{"formula": "(10-10) LaN9W6 surface", "sg": "P-62m", "xc": "ML-r2SCAN+rVV10", "surface energy per unit area [J/m^2]": 2.70}